A fitted model's guesses for possibly hypothetical materials (not calculations)

ML-DFT (r2SCAN) run on monoclinic Rb₂(OH)I (P2₁/m) finished: universal elastic anisotropy index = 0.7
ML-DFT (r2SCAN) run on tetragonal LaIn₂Ga₂Ni₄ (P4/mmm) finished: universal elastic anisotropy index = 1.1
ML-DFT (r2SCAN) run on Al8Zn7Ag6Pd15 (R-3) finished: universal elastic anisotropy index = 1.0
ML-r2SCAN+rVV10 run on tetragonal Li₆TaNbS₈ (P-4m2) finished: universal elastic anisotropy index = 1.0
ML-DFT (r2SCAN) run on tetragonal ScPd₇As₂ (I4/mmm) finished: universal elastic anisotropy index = 0.5
ML-DFT (r2SCAN) run on Bi4Zr3O12 (P-1) finished: universal elastic anisotropy index = 0.8
ML-r2SCAN+U run on tetragonal Mn₃Co(SeO₃)₄ (I4₁/a) finished: universal elastic anisotropy index = 0.5
ML-DFT (r2SCAN) run on LaGeAgAl2 (P4/nmm) finished: universal elastic anisotropy index = 0.18
ML-r2SCAN+rVV10 run on ScCoNi3As4 (P21/m) finished: universal elastic anisotropy index = 0.23
ML-DFT (r2SCAN) run on orthorhombic Ca₃YSn₄Pt₄ (Fmmm) finished: universal elastic anisotropy index = 0.6
ML-r2SCAN+rVV10 run on IrSn6Bi2 (P-62m) finished: universal elastic anisotropy index = 2.4
ML-DFT (r2SCAN) run on TaNb2V2B12Au (P6/mmm) finished: universal elastic anisotropy index = 0.6